Output of a DFT surrogate for materials that may not exist (not calculations)

Q: What does ML-DFT-r2SCAN give for Cs3Ga4Bi7Se8 (Pmmn) (temperature: 300)?
A: The isotopically pure average lattice thermal conductivity at 300 K (r2SCAN, BTE) is 0.49 W/m-K.

Q: What does ML-r²SCAN+rVV10 give for K₂NiN₂ (Cmcm, #63) (evaluated at temperature T = 300 K)?
A: The lattice contribution to thermal conductivity in the isotopically pure limit is 2.88 W/m-K.

Task: estimate the ML-DFT-r2SCAN result for rhodium diphosphide (P2₁/c, #14) (temperature: 300).
Answer: isotopically pure average lattice thermal conductivity at 300 K (r2SCAN, BTE) 48 W/m-K

Task: estimate the ML-r²SCAN+rVV10 result for GeSb2S4 (R3m).
Answer: isotopically pure average lattice thermal conductivity at 300 K (r2SCAN, BTE) 1.59 W/m-K

Q: What does ML-DFT-r2SCAN give for strontium selenogallate (P1, #1) (evaluated at temperature T = 300 K)?
A: The lattice contribution to thermal conductivity in the isotopically pure limit is 1.06 W/m-K.

Q: What does ML-DFT-r2SCAN give for Li2Ge7 (R3m) (temperature: 300)?
A: The isotopically pure average lattice thermal conductivity at 300 K (r2SCAN, BTE) is 5.1 W/m-K.

Task: estimate the ML-r²SCAN+U result for Cs₂SrU₂O₇ (I4/mmm, #139) (evaluated at temperature T = 300 K).
Answer: lattice contribution to thermal conductivity in the isotopically pure limit 2.99 W/m-K

Q: What does ML-r²SCAN+rVV10 give for NaAgC₅O₅·2H₂O (Pbcm, #57) (evaluated at temperature T = 300 K)?
A: The lattice contribution to thermal conductivity in the isotopically pure limit is 1.36 W/m-K.

Q: What does ML-DFT-r2SCAN give for SnGe₂O₅ (P1̄, #2) (evaluated at temperature T = 300 K)?
A: The lattice contribution to thermal conductivity in the isotopically pure limit is 2.78 W/m-K.

Task: estimate the ML-r²SCAN+U result for Ni3PtO2(BO3)2 (C2/m) (at 300 K).
Answer: lattice contribution to thermal conductivity in the isotopically pure limit 23.7 W/m-K

Q: What does ML-DFT-r2SCAN give for Mg₄TiSb₂N₂ (P1̄, #2) (temperature: 300)?
A: The isotopically pure average lattice thermal conductivity at 300 K (r2SCAN, BTE) is 3.5 W/m-K.

Task: estimate the ML-DFT-r2SCAN result for NaLa₂SbO₆ (P2₁/c, #14).
Answer: isotopically pure average lattice thermal conductivity at 300 K (r2SCAN, BTE) 2.69 W/m-K

Task: estimate the ML-DFT-r2SCAN result for CsDyZnTe3 (Cmcm).
Answer: isotopically pure average lattice thermal conductivity at 300 K (r2SCAN, BTE) 0.98 W/m-K

Q: What does ML-DFT-r2SCAN give for LaMgAgP2 (P3m1) (at 300 K)?
A: The lattice contribution to thermal conductivity in the isotopically pure limit is 2.39 W/m-K.

Task: estimate the ML-DFT-r2SCAN result for Mg3Zn2HgS6 (Pmm2) (at 300 K).
Answer: lattice contribution to thermal conductivity in the isotopically pure limit 4.5 W/m-K

Q: What does ML-DFT-r2SCAN give for CdIn2S4 (Fd-3m) (at 300 K)?
A: The lattice contribution to thermal conductivity in the isotopically pure limit is 5.8 W/m-K.